Surrogate-model predictions

HfO2 (Pca21), C on O's site next to Lu on Hf's site
functional: estimated HSE06
remark: shallow levels aren't counted
+3/+2 thermodynamic level (from VBM): 3.01 eV